Estimates for ideal, clean interfaces

I4/mmm Mn₃Ga(001)/I4̄2m Cu₂ZnGeS₄(110) interface by ML-r²SCAN+rVV10 (remark: this method failed a lab check: work of separation) => W_sep 2.07 J/m^2
Pm3̄m TmIn₃(110)/Fm3̄m ZrN(100) interface by ML-r²SCAN+rVV10 => W_sep 1.55 J/m^2
P3m1 CuScS2(11-20) on P42/mnm GeO2(100) by ML-r²SCAN+rVV10 => W_sep 0.55 J/m^2
Pnnm Pd₂B(101)/Pm3̄m ZrIr₃(110) interface by ML-r²SCAN+rVV10 => W_sep 4.53 J/m^2